Machine-learning estimates for known or invented materials

Task: estimate the ML-r²SCAN+rVV10 result for a neutral tellurium monovacancy in monoclinic CrTeS₄ in P2/m (Te-rich).
Answer: defect formation energy 1.90 eV